# Output of a DFT surrogate for known or invented materials

- InAs/In0.75Al0.25As0.375P0.625 on InP(001): ML-HSE06+SOC (remark: this method failed a lab check) hole barrier from InAs into In0.75Al0.25As0.375P0.625 0.5 eV
- Pt (001) on top of Mg-terminated KMgF3 (001) (cubic perovskite structure): ML-r2SCAN+rVV10 with HSE06 band edges barrier height ΦBn 5.6 eV
- Au in the Cu matrix (T = 800 K): ML-r²SCAN Gibbs energy of GB segregation -0.3 eV
- Zn2CrO4 in Imma, (110) surface: ML-r²SCAN work function 5.3 eV
- monolayer ZrS3 on Ga(010): ML-r2SCAN+rVV10 rigid work of separation 0.9 J/m²
- orthorhombic Mg2SiO4 in Pnma, (100) facet, from the bulk band edges: ML-HSE valence band maximum below the vacuum level 6.6 eV
- cubic Co9Al7 in Pm-3m, (100) facet: ML-r²SCAN work function 4.3 eV
- crystalline WAlN2/a-ZrO2, with 4.5 O/nm² at the interface: ML-r²SCAN (remark: a learned potential made the glass) unrelaxed work of adhesion 5.2 J/m²
- orthorhombic SrHfS3 in Pnma, (210) facet, from the bulk band edges: ML-r²SCAN valence band maximum below the vacuum level 6.0 eV
- glassy Al0.48Ta0.27Si0.21Ti0.04O1.9: ML-r²SCAN (remark: a learned potential made the glass) estimated Eg (with band tails) 3.6 eV
- triclinic Hf3NiSb7As7S34 in P1, (323) facet: ML-r2SCAN+rVV10 surface energy σ 0.3 J/m²
- orthorhombic Ag7Au11In2 in Pmm2: ML-r²SCAN estimated bandgap energy 0.0 eV
- tetragonal Ba3SiO5 in I4/mcm, oxygen-site carbon (C(O)): ML-HSE (remark: further charges may be stable) ε(0/−) − Ev 2.3 eV
- rhombohedral Co2FeNbO6 in R3: ML-r2SCAN+U and HSE06 total (electronic + ionic) dielectric constant 24
- orthorhombic Hf2ZrSi2 in Cmmm: ML-r2SCAN, quasi-harmonic to first order average linear CTE at 300 K (r2SCAN) 7 ×10⁻⁶ K⁻¹
- glassy silicon aluminum oxynitride (Si0.89Al0.11O0.598N0.898): ML-r²SCAN (remark: a learned potential made the glass) static relative permittivity 7.2